Machine-learning estimates, not calculations

- bixbyite In2O3 (Ia-3), complex of zinc on the indium site and a potassium atom at an interstitial site: ML-HSE06 (remark: shallow levels aren't counted) +1/0 charge-state transition energy above the VBM 0.45 eV
- wurtzite GaN, Cl atom occupying a N site paired with Hf at a Ga site: ML-estimated HSE06 (remark: shallow levels aren't counted) +3/+1 level, VBM-referenced 2.39 eV
- diamond, O on C's site next to Zn on C's site: ML-estimated HSE06 (remark: shallow levels aren't counted) E(-1/-2) − E_VBM 4.1 eV
- o-HfO2 (Pca21), H interstitial next to a Na interstitial: ML-estimated HSE06 (remark: shallow levels aren't counted) ε(+2/0) − E_V 3.8 eV
- diamond cubic Si (Fd-3m), complex of Zn at a Si site and interstitial Na: ML-HSE06 (remark: shallow levels aren't counted) transition level above valence band (0/-1) 0.26 eV
- alpha-SnO, complex of K at a site normally held by Sn and C on the O sublattice at nearest-neighbour separation: ML-estimated HSE06 (remark: shallow levels aren't counted) transition level above valence band (+4/+3) 0.38 eV
- 2H-MoS2 (P63/mmc), Na_Mo-P_S complex: surrogate HSE06 (remark: shallow levels aren't counted) -1/-2 charge-state transition energy above the VBM 0.62 eV
- HfZrO4 (Pc), Al_Zr substitution paired with a Zn atom occupying a Zr site, an ordered alloy: surrogate HSE06 (remark: shallow levels aren't counted) transition level above valence band (-1/-3) 1.73 eV
- zinc-blende AlAs, Sb on Al's site next to a vacancy of As: ML-predicted HSE06 (remark: shallow levels aren't counted) transition level for +3/+2 relative to the VBM 0.37 eV
- A-La2O3, Hf_La-Na_i pair: ML-HSE06 (remark: shallow levels aren't counted) ε(0/-1) − E_V 5.16 eV
- wurtzite AlN, substitutional In on the Al site and the H interstitial on neighbouring sites: surrogate HSE06 (remark: shallow levels aren't counted) ε(+1/-1) above the valence band maximum 3.22 eV
- theta-Al2O3, single Be interstitial immediately neighbouring interstitial H: ML-HSE06 (remark: shallow levels aren't counted) transition level above valence band (+1/-1) 5.9 eV
- sinoite (Si2N2O), Sr substituting for Si beside substitutional Lu on the Si sublattice: estimated HSE06 (remark: shallow levels aren't counted) thermodynamic 0/-1 level above the valence band 1.58 eV
- 4H-SiC, Te occupying one C site as a nearest neighbour of F at an interstitial site: ML-estimated HSE06 (remark: shallow levels aren't counted) thermodynamic +3/+1 level above the valence band 0.02 eV
- zinc-blende SiGe, Mn substituting for Si immediately neighbouring B occupying one Si site, an ordered alloy: surrogate HSE06 (remark: shallow levels aren't counted) -1/-2 ionization level above the VBM 0.92 eV
- wurtzite ZnO (P63mc), H at an interstitial site in the first coordination shell of interstitial Na: ML-estimated HSE06 (remark: shallow levels aren't counted) transition level above valence band (+2/0) 2.52 eV
- rutile TiO2 (P42/mnm), Cr interstitial beside a missing O atom: estimated HSE06 (remark: shallow levels aren't counted) +2/+1 thermodynamic level (from VBM) 2.97 eV
- beta-Ga2O3 (C2/m), nearest-neighbor pair of a missing O atom and Br on the O site: ML-predicted HSE06 (remark: shallow levels aren't counted) location of ε(+3/+1) above the valence band edge 2.45 eV
- zinc-blende GaAs, La on the Ga sublattice as a nearest neighbour of As substituting for Ga: surrogate HSE06 (remark: shallow levels aren't counted) +1/0 level, VBM-referenced 0.76 eV
- monoclinic ZrO2, complex of strontium at a zirconium site and a C_i interstitial: ML-HSE06 (remark: shallow levels aren't counted) transition level above valence band (-2/-3) 4.04 eV
- rhombohedral LaAlO3, Si replacing an Al atom beside Fe on the La site: estimated HSE06 (remark: shallow levels aren't counted) ε(+1/0) referenced to the valence band edge 2.46 eV
- cubic CeO2, complex of P replacing an O atom and a Ni interstitial: ML-predicted HSE06 (remark: shallow levels aren't counted) +7/+5 charge-state transition energy above the VBM 1.33 eV
- CuAu-I ordered InGaAs2 (P-4m2), Be atom occupying an In site next to a Na_In substitution, an ordered alloy: estimated HSE06 (remark: shallow levels aren't counted) 0/-1 charge-state transition energy above the VBM 0.09 eV
- ZrSiO4 (I41/amd), nearest-neighbor pair of calcium in place of one zirconium atom and an Al_Zr substitution: estimated HSE06 (remark: shallow levels aren't counted) location of ε(-2/-3) above the valence band edge 1.73 eV